# Learned estimates of DFT results for possibly hypothetical materials (not calculations)

ML-r2SCAN+rVV10 run on SrSe [I-4m2], (100) surface, from the bulk band edges finished: valence band maximum below the vacuum level = 4.80 eV
ML-HSE06 run on Ba2Ca2GdAgF12 [P4/mmm], (100) surface, from the bulk band edges finished: valence band maximum below the vacuum level = 6.59 eV
ML-HSE06 run on Ba3CrO6 [P21/c], (121) surface, from the bulk band edges finished: valence band maximum below the vacuum level = 5.85 eV
ML-r²SCAN run on rhombohedral SnZnF6 [R-3], (0001) surface plane, from the bulk band edges finished: valence band maximum below the vacuum level = 10.91 eV
ML-r2SCAN+rVV10 run on orthorhombic Ag2CaTe2 [Pnma], (210) surface plane, from the bulk band edges finished: valence band maximum below the vacuum level = 4.81 eV
ML-r²SCAN run on YOF [R-3m], (01-12) surface, from the bulk band edges finished: valence band maximum below the vacuum level = 6.98 eV
ML-r2SCAN+rVV10 run on tetragonal SnAl2S [I-42d], (001) surface plane, from the bulk band edges finished: valence band maximum below the vacuum level = 5.43 eV
ML-HSE06 run on Fr2KTaTe4 [I-42m], (110) surface, from the bulk band edges finished: valence band maximum below the vacuum level = 4.29 eV
ML-HSE06 run on Y2Zn6Th2O6S7 [P-4m2], (001) surface, from the bulk band edges finished: valence band maximum below the vacuum level = 6.42 eV
ML-HSE06 run on monoclinic Ho2Mn3H2P4O16 [P21/c], (100) surface plane, from the bulk band edges (remark: 4f levels left out) finished: valence band maximum below the vacuum level = 7.01 eV
ML-r2SCAN+rVV10 run on AlSnTaO6 [P42nm], (110) surface, from the bulk band edges finished: valence band maximum below the vacuum level = 8.05 eV
ML-HSE06 run on rhombohedral BAlAs2 [R3m], (11-20) surface plane, from the bulk band edges finished: valence band maximum below the vacuum level = 5.23 eV